| Crystal | Space group | Case | Functional | Remark | Result |
|---|---|---|---|---|---|
| InZr$_{3}$S$_{6}$ | P$\bar{3}$1m, trigonal | - | ML-DFT (r2SCAN) | - | predicted VBM–CBM gap 0.00 eV |
| Al$_{0.75}$Ga$_{0.25}$As$_{0.6875}$Sb$_{0.3125}$–GaAs heterointerface, pseudomorphic on InP(001) | - | - | ML-HSE06+SOC | this method failed a lab check | CBO (GaAs relative to Al$_{0.75}$Ga$_{0.25}$As$_{0.6875}$Sb$_{0.3125}$) -0.63 eV |
| ScGaAl$_{2}$S$_{6}$ | C2/c, monoclinic | point defect v$_\text{Al}^{0}$, Al-rich regime | ML-r²SCAN+rVV10 | - | ΔE$_{f}$ 5.27 eV |
| Cu$_{2}$ZnSiSeS$_{3}$ | P1, triclinic | - | ML-hybrid DFT (HSE06) | - | formation energy per atom -0.67 eV/atom |